Rough figures, taken from calculations and perturbed at random.

In this work, the upper limit of the migration energy for three-dimensional diffusion for interstitial He (He_i) diffusion in rutile titanium dioxide (No. 136, q = 0) at the approximate r²SCAN level is 1.5 eV.
In the case of Mg_Al–V_N in wurtzite aluminum nitride, the binding energy Eb (> 0 is attractive) for neutral defects from approximate HSE06 is about 4.9 eV.
Note that the approximate r²SCAN energy of the highest saddle point for an impurity jump for diffusion of the Sc_Ga-V_Ga complex in wurtzite gallium nitride (No. 186, q = -3) is about 1.53 eV.
Here the VBM of Si0.5Ge0.5 relative to Si for the Si0.5Ge0.5/Si(110) heterointerface (remark: the alloy is an ordered stand-in) is given by approximate HSE06 as 0.39 eV.
